Surrogate-model predictions

## fcc Au(110)/cubic LaPd3(100) stack
ML-predicted r²SCAN+rVV10 results
work of separation W_sep: 2.99 J/m^2

## hexagonal Ti(0001)/CaCu5-type ThIr5(0001) stack
ML-predicted r²SCAN+rVV10 results
work of separation W_sep: 6.8 J/m^2

## bcc Nb(110)/rhombohedral CuInO2(11-20) stack
ML-predicted r²SCAN+rVV10 results
remark: this method failed a lab check: work of separation
work of separation W_sep: 3.02 J/m^2

## cubic SrMg(111)/cubic LaSe(100) stack
ML-predicted r²SCAN+rVV10 results
work of separation W_sep: 0.88 J/m^2

## α-Pt2Si(101)/body-centered tetragonal In(110) stack
ML-predicted r²SCAN+rVV10 results
work of separation W_sep: 2.23 J/m^2

## B2 HoRh(110)/monoclinic BiVO4(11-1) stack
ML-predicted r²SCAN+rVV10 results
remark: this method failed a lab check: work of separation
work of separation W_sep: 2.48 J/m^2

## Pm-3m ScRh3(100) on I4/mcm Ta2Si(101)
ML-predicted r²SCAN+rVV10 results
work of separation W_sep: 5.36 J/m^2

## anti-ThCr2Si2-type Gd2BiO2(001)/cubic TiC(100) stack
ML-predicted r²SCAN+rVV10 results
work of separation W_sep: 2.54 J/m^2

## Pt(001) deposited on Co2Si-type Ni2Si(101)
ML-predicted r²SCAN+rVV10 results
remark: this method has passed no lab check, and failed one on pairs that react
work of separation W_sep: 4.49 J/m^2

## cubic CoCr2O4(110)/tetragonal Sr3Ti2O7(001) stack
ML-predicted r²SCAN+rVV10 results
work of separation W_sep: 1.25 J/m^2

## cubic RuSi(110)/trirutile Bi2MgO6(110) stack
ML-predicted r²SCAN+rVV10 results
work of separation W_sep: 4.88 J/m^2

## orthorhombic Sr3Sn2O7(100)/cubic CsPbBr3(110) stack
ML-predicted r²SCAN+rVV10 results
work of separation W_sep: 0.38 J/m^2

## Pm-3n V3Sn(111) on Pnma PtSi(100)
ML-predicted r²SCAN+rVV10 results
work of separation W_sep: 4.46 J/m^2

## hexagonal Nb3Se4(10-10)/SiO2(100) (P41212) stack
ML-predicted r²SCAN+rVV10 results
remark: this method failed a lab check: work of separation
work of separation W_sep: 1.8 J/m^2

## tetragonal Ba2HfS4(001)/monoclinic ScTaO4(010) stack
ML-predicted r²SCAN+rVV10 results
work of separation W_sep: 1.22 J/m^2

## L12 HfIr3(100)/hexagonal NbSe2(0001) stack
ML-predicted r²SCAN+rVV10 results
work of separation W_sep: 2.52 J/m^2

## tetragonal CuAl2(110)/tetragonal ZrSiSe(001) stack
ML-predicted r²SCAN+rVV10 results
work of separation W_sep: 0.64 J/m^2

## P42/mnm MgH2(101) on R-3c Ga2O3(10-11)
ML-predicted r²SCAN+rVV10 results
work of separation W_sep: 2.19 J/m^2

## cubic TmAu(110)/rhombohedral KDyS2(10-14) stack
ML-predicted r²SCAN+rVV10 results
remark: this method failed a lab check: work of separation
work of separation W_sep: 1.25 J/m^2

## hexagonal Ti(0001)/trigonal CaZn2P2(10-11) stack
ML-predicted r²SCAN+rVV10 results
remark: this method failed a lab check: work of separation
work of separation W_sep: 2.29 J/m^2

## rhombohedral PdCoO2(0001)/ferroelectric orthorhombic HfO2(210) stack
ML-predicted r²SCAN+rVV10 results
remark: this method failed a lab check: work of separation
work of separation W_sep: 2.21 J/m^2

## hcp Lu(10-11)/NaCl-type NaH(100) stack
ML-predicted r²SCAN+rVV10 results
remark: this method failed a lab check: work of separation
work of separation W_sep: 1.1 J/m^2

## cubic HfC(100)/orthorhombic CaTi2O4(001) stack
ML-predicted r²SCAN+rVV10 results
work of separation W_sep: 1.28 J/m^2

## L12 VRh3(100)/B1 KI(100) stack
ML-predicted r²SCAN+rVV10 results
remark: this method failed a lab check: work of separation
work of separation W_sep: 0.74 J/m^2